In place of calculations or measurements, all entries below give a machine-learned model's estimate of what the named method would yield. Some random noise has been added.

Our ML-predicted r2SCAN+rVV10 estimate of the impurity-modified work of separation for the Y(0001)/β-YF3-type YF3(010) boundary decorated with N at an areal density of 11.7 nm^-2 (remark: this method failed a lab check: a work of adhesion's change between two substrates) is about 1.7 J/m².
Note that the ML-predicted HSE06 overall binding energy for the dopant-decorated vacancy Mg2Ga2V in Si (Fd-3m) (remark: all defects neutral) is about 6.55 eV.
[ML-predicted HSE06] The association energy (energy released on pairing, with all species neutral) for C occupying one O site immediately neighbouring an extra Cu atom between lattice sites in wurtzite BeO is about 6.3 eV.
Property: segregation energy (negative when the best interface site is more stable than a site inside the semiconductor); system: substitutional Al at the boundary between Si(001) and a film of amorphous Al2Ti2O7 (remark: an idealized interface; a learned potential made the glass); ML-predicted r2SCAN value: about -0.9 eV.
The ML-predicted HSE06 pair dissociation energy (energy needed to split the neutral pair into isolated neutral defects) for substitutional Br on the N site immediately neighbouring the Sb-on-Si substitution in Si3N4 (P63/m) is 4.17 eV.
ML-predicted r2SCAN puts the segregation energy for one S atom in an interstitial position sitting between the Au film and the Si(001) surface (remark: an idealized interface) at -1.5 eV.
For the Hf_i defect bound to the S3V cluster in silicon, the trapping energy (energy released when the neutral cluster binds one more neutral interstitial) expected from ML-predicted HSE06 is 2.85 eV.
In ML-predicted HSE06, the binding energy (separated minus paired, all defects neutral) associated with Ba at a site normally held by Si next to vanadium on the Si sublattice in SiGe, ordered as zinc blende (the real alloy is random) is 1.74 eV.
Density functional theory with ML-predicted r2SCAN+rVV10 puts the work of separation (relaxed, with the impurity staying on whichever surface gives the lower energy) for the Sn(100)/ZrSiO4(101) (zircon structure) interface after the addition of 12.5 atoms/nm² of Zr (remark: this method failed a lab check: a work of adhesion's change between two substrates) at 1.9 J/m².
What does ML-predicted HSE06 give for the pair binding energy (neutral charge states, negative if unbound) of an extra Li atom between lattice sites immediately neighbouring Ni at a site normally held by Ge in SiGe? 1.3 eV.
The short answer is that the ML-predicted r2SCAN work of separation after relaxation for Pb(001) on C40-type TaSi2(10-11) with a sheet density of 1.3e15 B atoms per cm² trapped beneath the film (remark: not checked against measurements) is 0.7 J/m2.
Going by ML-predicted HSE06, the pairing energy (isolated neutral defects minus neutral pair, positive if bound) for an added O atom on top of the layer in the first coordination shell of one F atom in place of a host Se atom in monolayer MoSe2 should be 1.47 eV.
